Estimated by a model fitted to DFT

Compound & Method & Remark & Result \\
\hline
SrCu$_2$O$_2$ (101) (I4$_1$/amd) covered by MgCl$_2$ (0001) (P$\bar{3}$m1) & estimated r2SCAN+rVV10 & - & separation work 0.31 J m⁻² \\
BaAg$_2$ (011) (Imma) covered by Sn (100) (I4$_1$/amd) & estimated r2SCAN+rVV10 & - & separation work 1.12 J m⁻² \\
Ca$_2$SiO$_4$ (100) (Pnma) covered by InPO$_4$ (010) (Cmcm) & estimated r2SCAN+rVV10 & - & separation work 0.84 J m⁻² \\
Mo (110) (Im$\bar{3}$m) covered by Nb$_5$Si$_3$ (110) (I4/mcm) & estimated r2SCAN+rVV10 & - & separation work 4.81 J m⁻² \\
P63/mmc NbSe2(0001) on P6/mmm NbAu2(10-10) & estimated r2SCAN+rVV10 & - & separation work 2.37 J m⁻² \\
C (100) (Fd$\bar{3}$m) covered by AlGaAs$_2$ (100) (P$\bar{4}$m2) [zincblende (110)] & estimated r2SCAN+rVV10 & - & separation work 3.12 J m⁻² \\
Zr (0001) bonded to MgAl$_2$O$_4$ (001) & estimated r2SCAN+rVV10 & this method failed a lab check: a work of adhesion's change between two substrates & ideal work of separation (W$_{sep}$) 1.39 J m⁻² \\
TeO$_2$ (101) (P4$_1$2$_1$2) covered by Ca$_2$Si (100) (Pnma) & estimated r2SCAN+rVV10 & - & separation work 2.7 J m⁻² \\
NdCuS$_2$ (001) (P2$_1$/c) covered by TbZn (110) (Pm$\bar{3}$m) & estimated r2SCAN+rVV10 & this method failed a lab check: work of separation & separation work 1.73 J m⁻² \\
P6422 TaSi2(0001) on Pnma PdGe(101) & estimated r2SCAN+rVV10 & - & separation work 3.11 J m⁻² \\
Sr (111) bonded to MoO$_2$ ($\bar{1}$01) & estimated r2SCAN+rVV10 & this method has passed no lab check, and failed one on pairs that react & ideal work of separation (W$_{sep}$) 2.39 J m⁻² \\
GaN (0001)A (P6$_3$mc) covered by Ta$_2$AlC (0001) (P6$_3$/mmc) & estimated r2SCAN+rVV10 & this method failed a lab check: work of separation & separation work 4.81 J m⁻² \\
C2/c ZrMo2O8(20-1) on Fd-3m Si(111) & estimated r2SCAN+rVV10 & - & separation work 2.28 J m⁻² \\
P63/mmc Cr2AlC(0001) on Fd-3m TiW(100) [bcc (100)] & estimated r2SCAN+rVV10 & - & separation work 4.68 J m⁻² \\
RbTmO$_2$ (10$\bar{1}$4) (R$\bar{3}$m) covered by CoSn$_2$ (101) (I4/mcm) & estimated r2SCAN+rVV10 & this method failed a lab check: work of separation & separation work 0.57 J m⁻² \\
P63/mmc C(0001) on I-42d SiO2(110) & estimated r2SCAN+rVV10 & this method failed a lab check: work of separation & separation work 0.25 J m⁻² \\
ZnPdF$_6$ (01$\bar{1}$2) (R$\bar{3}$) covered by Ir (111) (Fm$\bar{3}$m) & estimated r2SCAN+rVV10 & this method failed a lab check: work of separation & separation work 1.28 J m⁻² \\
B$_{13}$C$_2$ (01$\bar{1}$5) (R$\bar{3}$m) covered by Na (100) (Im$\bar{3}$m) & estimated r2SCAN+rVV10 & - & separation work 1.96 J m⁻² \\
K (110) bonded to NbO (110) & estimated r2SCAN+rVV10 & this method has passed no lab check, and failed one on pairs that react & ideal work of separation (W$_{sep}$) 0.91 J m⁻² \\
Pm-3m LaZn(110) on F-43m TbNiSb(110) & estimated r2SCAN+rVV10 & this method failed a lab check: work of separation & separation work 2.05 J m⁻² \\
NiAl (110) (Pm$\bar{3}$m) covered by Co (111) (Fm$\bar{3}$m) & estimated r2SCAN+rVV10 & - & separation work 3.77 J m⁻² \\
Fm-3m Li2Se(110) on F-43m InP(100) & estimated r2SCAN+rVV10 & - & separation work 0.65 J m⁻² \\
Pnma PbCl2(100) on R-3m AgScO2(01-12) & estimated r2SCAN+rVV10 & - & separation work 0.59 J m⁻² \\
Gd$_3$NbO$_7$ (010) (Cmcm) covered by Ba$_4$As$_2$O (001) (I4/mmm) & estimated r2SCAN+rVV10 & - & separation work 1.08 J m⁻² \\
NdPdBi (110) (F$\bar{4}$3m) covered by Ti$_2$Se (110) (Pnnm) & estimated r2SCAN+rVV10 & this method failed a lab check: work of separation & separation work 2.19 J m⁻² \\
Cs$_2$GeF$_6$ (111) (Fm$\bar{3}$m) covered by PbSe (110) (Fm$\bar{3}$m) & estimated r2SCAN+rVV10 & - & separation work 0.2 J m⁻² \\
CoF$_2$ (101) (P4$_2$/mnm) covered by Hf (10$\bar{1}$1) (P6$_3$/mmc) & estimated r2SCAN+rVV10 & this method failed a lab check: work of separation & separation work 3.08 J m⁻² \\
AgAlSe$_2$ (101) (I$\bar{4}$2d) covered by ZrRh$_3$ (100) (Pm$\bar{3}$m) & estimated r2SCAN+rVV10 & this method failed a lab check: work of separation & separation work 2.33 J m⁻² \\
P-3m1 Ag2F(10-10) on Pmc21 InGaN2(100) [wurtzite (11-20)] & estimated r2SCAN+rVV10 & this method failed a lab check: work of separation & separation work 1.83 J m⁻² \\
CoAl (110) bonded to ZrSi (210) & estimated r2SCAN+rVV10 & this method has passed no lab check, and failed one on pairs that react & ideal work of separation (W$_{sep}$) 3.16 J m⁻² \\
HfMo$_2$ (111) (Fd$\bar{3}$m) covered by Ir$_3$Si (101) (I4/mcm) & estimated r2SCAN+rVV10 & - & separation work 6.35 J m⁻² \\
Bi$_2$Ru$_2$O$_7$ (100) (Fd$\bar{3}$m) covered by HfW$_2$ (100) (Fd$\bar{3}$m) & estimated r2SCAN+rVV10 & - & separation work 5.45 J m⁻² \\